Predictions of a model fitted to DFT for possibly hypothetical materials:

ML-r²SCAN+U run on Cu2Si2O5 (Aea2) finished: single-crystal elastic constant C12 = 38 GPa